Estimates for ideal, clean interfaces

ML-r2SCAN+rVV10 predicts that Pt3Si(10-1) (C2/m) covered by ZrGe2(010) (Cmcm) has a work of separation of 3.35 J/m2.

ML-r2SCAN+rVV10 predicts that Pm-3n Nb3Au(111) on P21/c Ba2Bi2O5(100) (remark: this method failed a lab check: work of separation) has a work of separation of 1.91 J/m2.

ML-r2SCAN+rVV10 predicts that TlBr(110) (Pm-3m) covered by SrAg5(0001) (P6/mmm) (remark: this method failed a lab check: work of separation) has a work of separation of 0.79 J/m2.

ML-r2SCAN+rVV10 gives TaO2(101) (P4_2/mnm) covered by Cu(111) (Fm-3m) a work of separation of 1.85 J/m2.

ML-r2SCAN+rVV10 predicts that MgTe(10-10) (P6_3mc) covered by Cu(111) (Fm-3m) (remark: this method failed a lab check: work of separation) has a work of separation of 1.11 J/m2.

ML-r2SCAN+rVV10 gives YGe(001) (Cmcm) covered by ZrB2(0001) (P6/mmm) a work of separation of 3.04 J/m2.

ML-r2SCAN+rVV10 predicts that Bi2Te3(0001) (R-3m) covered by LiPb(11-20) (R-3m) (remark: this method failed a lab check: work of separation) has a work of separation of 0.48 J/m2.

ML-r2SCAN+rVV10 gives YSe(100) (Fm-3m) covered by K(100) (Im-3m) a work of separation of 0.33 J/m2.

ML-r2SCAN+rVV10 predicts that LaCu2(10-11) (P6/mmm) covered by TiGa3(001) (I4/mmm) has a work of separation of 2.42 J/m2.

ML-r2SCAN+rVV10 predicts that HfMo2(111) (Fd-3m) covered by ZrRh3(111) (Pm-3m) has a work of separation of 5.41 J/m2.

ML-r2SCAN+rVV10 predicts that P4/mbm YB4(110) on Fd-3m Si(111) (remark: this method failed a lab check: work of separation) has a work of separation of 3.56 J/m2.

ML-r2SCAN+rVV10 gives Ta2Se(001) (P4/nmm) covered by YCu5(0001) (P6/mmm) a work of separation of 1.15 J/m2.

ML-r2SCAN+rVV10 gives NdScO3(100) (Pnma) covered by V3Si(110) (Pm-3n) (remark: this method failed a lab check: work of separation) a work of separation of 2.56 J/m2.

ML-r2SCAN+rVV10 predicts that I4/mmm TiH2(101) on I4/mcm W5Si3(101) has a work of separation of 2.99 J/m2.

ML-r2SCAN+rVV10 gives YGa2(10-11) (P6/mmm) covered by NbPd3(112) (I4/mmm) a work of separation of 3.05 J/m2.

ML-r2SCAN+rVV10 gives Cu(001) in contact with LaAlO3(10−10) (remark: this method failed a lab check: a work of adhesion's change between two substrates) a work of separation of 1.01 J/m2.

ML-r2SCAN+rVV10 gives YbIn(100) (Pm-3m) covered by W2B(101) (I4/mcm) a work of separation of 3.23 J/m2.

ML-r2SCAN+rVV10 predicts that SrMg2As2(10-11) (P-3m1) covered by Ag2F(01-11) (P-3m1) (remark: this method failed a lab check: work of separation) has a work of separation of 1.31 J/m2.

ML-r2SCAN+rVV10 predicts that CuPd(110) in contact with Ta-terminated Ta2N(0001) (remark: this method has passed no lab check, and failed one on pairs that react) has a work of separation of 5.05 J/m2.

ML-r2SCAN+rVV10 gives Ta2B(101) (I4/mcm) covered by TiGa3(001) (I4/mmm) a work of separation of 4.02 J/m2.

ML-r2SCAN+rVV10 predicts that Sr3BiN(110) (Pm-3m) covered by V2C(110) (Pbcn) (remark: this method failed a lab check: work of separation) has a work of separation of 2.65 J/m2.

ML-r2SCAN+rVV10 predicts that Ba2NF(0001) (R-3m) covered by ZrSe2(0001) (P-3m1) has a work of separation of 0.65 J/m2.

ML-r2SCAN+rVV10 gives Li2S(111) (Fm-3m) covered by YbPd(111) (Pm-3m) (remark: this method failed a lab check: work of separation) a work of separation of 0.84 J/m2.

ML-r2SCAN+rVV10 predicts that LaCuO2(11-20) (R-3m) covered by LaMg(110) (Pm-3m) (remark: this method failed a lab check: work of separation) has a work of separation of 1.39 J/m2.

ML-r2SCAN+rVV10 gives RuAl(100) (Pm-3m) covered by YSi2(11-20) (P6/mmm) a work of separation of 5.21 J/m2.

ML-r2SCAN+rVV10 gives CdF2(111) (Fm-3m) covered by PbSe(111) (Fm-3m) a work of separation of 0.38 J/m2.

ML-r2SCAN+rVV10 predicts that Bi2Se3(0001) (R-3m) covered by GaS(0001) (P6_3/mmc) has a work of separation of 0.21 J/m2.

ML-r2SCAN+rVV10 gives Cmc21 WP2(010) on R-3c Al2O3(01-12) (remark: this method failed a lab check: work of separation) a work of separation of 0.66 J/m2.

ML-r2SCAN+rVV10 gives Fm-3m Pd(111) on Ama2 Sr2GeSe4(100) (remark: this method failed a lab check: work of separation) a work of separation of 1.17 J/m2.

ML-r2SCAN+rVV10 predicts that Fm-3m La(110) on Pca21 ZrO2(100) (remark: this method failed a lab check: work of separation) has a work of separation of 1.46 J/m2.

ML-r2SCAN+rVV10 gives La(111) in contact with OsO2(110) (remark: this method has passed no lab check, and failed one on pairs that react) a work of separation of 4.44 J/m2.

ML-r2SCAN+rVV10 predicts that P63/mmc V2GaC(0001) on I-42d AgAlS2(103) (remark: this method failed a lab check: work of separation) has a work of separation of 2.84 J/m2.